A machine-learned model estimated all of the following values to approximate the stated functional; they are not calculations or measurements. Some random noise has been added.

Checked the estimated r2SCAN+rVV10 work of separation (relaxed separated slabs minus the joined interface, per unit area, with the impurity on its preferred side) for the Pd(111)/Si3N4(10-10) (β-silicon nitride structure) interface with C at a dose of 7.9e14 cm^-2 (remark: this method failed its lab check) and got 2.2 J/m².
Modelling TiAl(101)/rock salt-type LiCl(110) with an amount of N equivalent to 0.69 ML between film and substrate (remark: not checked against measurements) with estimated r2SCAN, one finds that the relaxed work of separation (cost per unit area of detaching the film, with the impurity on the more favourable face) is 0.7 J/m2.
With exchange and correlation described by estimated r2SCAN, the segregation energy (minimum dopant energy over interface sites minus its energy within the semiconductor) for one F atom in an interstitial position sitting between the Hf3Ge2 film and the Si(001) surface (remark: an idealized interface) is about -1.7 eV.
With estimated HSE06, the defect-pair binding energy for the nearest-neighbour configuration of the Re_Ca substitutional defect and C substituting for F in CaF2 (Fm-3m) (remark: all defects neutral) is about 7.97 eV.
The segregation energy (energy change on moving the dopant from inside the semiconductor to its most stable interface site) that estimated r2SCAN assigns to Sc5Si3 on Ge(001) with B on a host lattice site at the interface (remark: an idealized interface) is -0.3 eV.
The relaxed work of separation (impurity left on the energetically preferred surface) obtained with estimated r2SCAN+rVV10 for TiAl(101) on Al-ended 211 MAX-type Ti2AlN(0001) with Mn at 2/3 monolayer coverage between them (remark: this method has passed no lab check, and failed one on pairs that react) is 3.67 J/m2.
Applied to a single Ga atom replacing Si placed at the amorphous HfO2-on-Si3Ge(001) interface (remark: an idealized interface; a learned potential made the glass), estimated r2SCAN gives the segregation energy as about -0.4 eV.
Turning to P occupying one N site adjacent to Ga substituting for B in BN (F-43m), the estimated HSE06 pairing energy (isolated neutral defects minus neutral pair, positive if bound) amounts to -0.1 eV.
The table lists the estimated HSE06 neutral binding energy (referenced to the two isolated neutral defects, positive if pairing is favoured) for an interstitial vanadium atom and Ti at a site normally held by In on neighbouring sites in In0.5Ga0.5As, with In and Ga in alternate (001) planes (the real alloy is mostly random) as 0.9 eV.
In this work, the pairwise binding energy for a complex of Sc at an interstitial site and the Mn_i defect at nearest-neighbour separation in Si (remark: all defects neutral) at the estimated HSE06 level is 1.2 eV.
Modelling the Ta-on-Si substitution paired with H at an interstitial site at nearest-neighbour distance in silicon with estimated HSE06, one finds that the binding energy (energy released when two neutral defects form a neutral pair) is 1.8 eV.
The value we adopt for the estimated r2SCAN minimum segregation energy (interface minus semiconductor interior, at the most favourable site) of Zn substituting for Ge at the plane of contact between Sc and Ge(111) (remark: an idealized interface) is -0.60 eV.
